A fitted model's guesses (not calculations)

V$_2$H$_{28}$C$_{20}$IClO$_6$ in P$\bar{1}$ by ML-DFT-HSE06 → predicted E$_{gap}$ with SO coupling 3.20 eV
MgGa2Ni3Ag3 in P4/mmm by ML-DFT-r2SCAN → predicted E$_{gap}$ with SO coupling 0.00 eV
AlHoS$_3$ in Pnma by ML-GW (G0W0@r2SCAN) (remark: 4f levels left out) → predicted E$_{gap}$ with SO coupling 3.48 eV
LaSi2GeMo12 in R-3m by ML-DFT-r2SCAN → predicted E$_{gap}$ with SO coupling 0.00 eV
Ba2YbSC6 in Fm-3m by ML-DFT-r2SCAN → predicted E$_{gap}$ with SO coupling 0.00 eV
Co$_2$Te$_2$ICl in Pmm2 by ML-r2SCAN+rVV10 → predicted E$_{gap}$ with SO coupling 0.00 eV
bismuth telluride chloride in P2$_1$/c by ML-DFT-HSE06 → predicted E$_{gap}$ with SO coupling 1.06 eV
TaNiIrO$_6$ in P312 by ML-r2SCAN+U → predicted E$_{gap}$ with SO coupling 0.02 eV
tricalcium aluminate in I4/mmm by ML-DFT-HSE06 → predicted E$_{gap}$ with SO coupling 4.25 eV
Ca3LiNb3As8 in R-3m by ML-DFT-HSE06 → predicted E$_{gap}$ with SO coupling 0.00 eV
lithium zinc arsenide in P4/nmm by ML-DFT-HSE06 → predicted E$_{gap}$ with SO coupling 1.26 eV
holmium tantalate in P6 by ML-DFT-r2SCAN (remark: 4f levels left out) → predicted E$_{gap}$ with SO coupling 4.49 eV